Estimated by a model fitted to DFT

beta-Si<sub>3</sub>N<sub>4</sub>, germanium on the silicon site neighboring zirconium on the silicon site; ML-predicted HSE06 hybrid DFT; E<sub>bind</sub> for p-type limit, E<sub>F</sub> = E<sub>v</sub> (positive = bound): -0.05 eV